Properties predicted by machine learning for materials that may not exist (not simulated directly).

formula, space group, system, method, remark, result
"melt-quenched amorphous Si-Y-Al-O-N (cation ratio Si:Y:Al = 58:27:15, N/(N+O) = 0.09)", -, -, ML-r2SCAN, a learned potential made the glass, formation energy per atom -2.99 eV/atom
Ra4 S8 Si1 Sn1, Pmc2₁, "As at the S position (AsS), at the allowed chemical potentials that minimize its formation energy", ML-r2SCAN+rVV10 with HSE06 band edges, further charges may be stable, defect formation energy E^f for a mid-gap Fermi level 1.49 eV
C2/m Pt3Si(10-1) on R-3m Sr2NI(10-14), -, -, ML-r2SCAN+rVV10, this method failed a lab check, ideal work of separation 1.55 J/m2
Cu1 In1 Se2, I4̄2d, "F at the Se position (FSe), at the allowed chemical potentials that minimize its formation energy", ML-r2SCAN with HSE06 band edges, further charges may be stable, defect formation energy E^f for a mid-gap Fermi level 1.03 eV
(111) Ag1 Ba1 S3 Y1 surface, P4/mbm, from the bulk band edges, ML-HSE06, -, ionization potential 5.09 eV
amorphous Ge35Si13Se52, -, -, ML-r2SCAN+rVV10, a learned potential made the glass, elastic modulus 26.4 GPa
melt-quenched amorphous Zr₀.₃₇Hf₀.₂₇La₀.₂₄Ti₀.₁₂Ox, -, -, ML-r2SCAN+rVV10, a learned potential made the glass, formation energy per atom -3.69 eV/atom
"β-Al₀.₅In₀.₂₅Ga₁.₂₅O₃–β-AlGa₀.₇₅In₀.₂₅O₃ heterointerface, pseudomorphic on β-Al₀.₇₅In₀.₂₅GaO₃(2̄01)", -, -, an ML model of a dielectric-dependent hybrid + SOC, this method failed a lab check, conduction band offset Ec(second layer) − Ec(first layer) 0.35 eV
melt-quenched amorphous hafnium titanium oxide (Ti/(Hf+Ti) = 0.42), -, -, ML-r2SCAN+rVV10, a learned potential made the glass, formation energy per atom -3.56 eV/atom
"YScO₃–BaTi₀.₇₅Sn₀.₂₅O₃ heterointerface, pseudomorphic on PbSnO₃(001)", -, -, an ML model of a dielectric-dependent hybrid + SOC, this method failed a lab check, conduction band offset Ec(second layer) − Ec(first layer) -2.94 eV
"a-SiO₂/(Be,Nb)Ox/a-HfO₂ (Be:Nb = 50:50 in the interlayer)", -, -, ML-r2SCAN, a learned potential made the glass; this method failed a lab check; the HfO2 is largely crystalline, threshold voltage shift -0.029 V
Ca1 Co6 Sb1 Si3, P6̄m2, -, ML-r2SCAN, -, bulk elastic modulus 150 GPa